# Approximate values from a learned model for possibly hypothetical materials (not first-principles results)

When the interface between a-Hf$_{0.6}$Ho$_{0.4}$O$_{1.8}$ and GaN is calculated with ML-r2SCAN with hybrid band edges (remark: a learned potential made the glass; this method failed a lab check; 4f levels left out), the CBO (barrier for electrons) is 1.75 eV.
When a-Co$_{69}$Ni$_{9}$Zr$_{22}$ is calculated with ML-DFT (r2SCAN) (remark: a learned potential made the glass), the energy of formation from the elements is -0.06 eV per atom.
We ran ML-r2SCAN+U on rhombohedral Ca1 O16 Sb7 Ti4 (R$\bar{3}$m) and found that its shear modulus G is 29.2 GPa.
We ran ML-DFT (r2SCAN) on Bi3ScO6 (R-3) and found that its ε$_{elec}$ from r2SCAN is 5.44.
We ran ML-DFT (r2SCAN) on a crystalline HfTa gate on a-HfSiO$_{4}$, interfacial oxygen 2 nm⁻² (remark: a learned potential made the glass) and found that its work per unit area to separate the interface without relaxation is 2.45 J/m^2.
When orthorhombic Hf3 O23 Pb2 Si3 Sr9 (Cccm) (T/K = 300) is calculated with ML-DFT (r2SCAN), the isotopically pure lattice thermal conductivity is 1.28 W/mK.
We ran ML-r2SCAN on a learned potential's paths on Al migration by the interstitial mechanism in Sc5Al3C4 (P4/mbm) (path: the easiest) and found that its migration barrier E$_{m}$ is 0.76 eV.
We ran ML-DFT (r2SCAN) on the cubic Nb-Fe compound Nb$_{3}$Fe (110) surface (Fm$\bar{3}$m) and found that its adsorption energy of NH$_{3}$ calculated with the r²SCAN functional is -1.03 eV.
When the monoclinic Mg2 Se1 Te1 (010) surface (Cm) is calculated with ML-r2SCAN+rVV10, the surface energy σ is 0.51 J/m^2.
When the tetragonal Ce1 O12 P4 (111) surface (P4/nbm) is calculated with ML-DFT (r2SCAN), the VBM depth below vacuum is 8.37 eV.
We ran ML-r2SCAN+rVV10 with HSE06 band edges on a TbHg(100) contact on hexagonal CdSe(10$\bar{1}$0) (remark: this method failed a lab check; 4f levels left out) and found that its Schottky barrier height for electrons is -0.28 eV.
We ran ML-r2SCAN+U on monoclinic Bi$_{2}$MgPdO$_{6}$ (bismuth magnesium palladium oxide) (P2$_{1}$/c) and found that its bulk modulus B is 129 GPa.
We ran ML-r2SCAN, quasi-harmonic to first order on cubic Pd-Cd compound PdCd (Pm$\bar{3}$m) and found that its α$_{V}$/3 at 300 K (r2SCAN) is 16.6 10⁻⁶/K.
When a Sb(0001) contact on Cu$_{2}$MgSiSe$_{4}$(110) is calculated with ML-r2SCAN+rVV10 with HSE06 band edges (remark: this method failed a lab check), the Schottky barrier height for electrons is 1.17 eV.
When monoclinic Ag3 Au11 La6 Mn2 Rh3 (P2$_{1}$/m) is calculated with ML-DFT (r2SCAN), the predicted band-gap energy is 0.00 eV.
We ran ML-hybrid DFT (HSE06) on Ni3P6O6N8 (P-3) and found that its enthalpy of formation is -1.09 eV per atom.
We ran ML-DFT (r2SCAN) on hexagonal Ca$_{7}$Ti$_{5}$Tl$_{3}$N$_{8}$ (calcium titanium thallium nitride) (P$\bar{6}$2c) and found that its bulk modulus B is 87 GPa.
We ran ML-r2SCAN with HSE06's shift on melt-quenched amorphous Si$_{0.84}$La$_{0.11}$B$_{0.05}$O$_{x}$N$_{y}$ (N/(N+O) = 0.44) (remark: a learned potential made the glass; this method failed a lab check) and found that its predicted Tauc optical gap is 5.02 eV.
We ran ML-hybrid DFT (HSE06) on the rhombohedral Al2 As2 O7 Sr1 (01$\bar{1}$2) surface (R$\bar{3}$) (from the bulk band edges) and found that its VBM depth below vacuum is 7.07 eV.
When a film of CaP(10$\bar{1}$0) on rhombohedral Al$_{2}$O$_{3}$(01$\bar{1}$2) is calculated with ML-r2SCAN+rVV10 with HSE06 band edges, the valence band step from the substrate to the film is 4.49 eV.
We ran ML-r2SCAN+rVV10 on amorphous Zn77Si15Sn8 oxide (remark: a learned potential made the glass) and found that its Young's modulus is 93 GPa.
When the Ga$_{0.6875}$In$_{0.3125}$Sb/CdS heterojunction on Al$_{0.1875}$Ga$_{0.8125}$Sb(110) is calculated with ML-HSE06 + spin-orbit coupling (remark: this method failed a lab check), the valence band step from the second layer to the first layer is 1.96 eV.
We ran ML-DFT (r2SCAN) on the (110) surface of Hf5Bi2PN2 (P4) and found that its workfunction is 3.76 eV.
When the Cd$_{0.375}$Hg$_{0.625}$Se/Ga$_{0.5625}$Al$_{0.4375}$Sb heterojunction on GaSb(001) is calculated with ML-HSE06 + spin-orbit coupling (remark: this method failed a lab check), the conduction band step from the first layer to the second layer is 1.53 eV.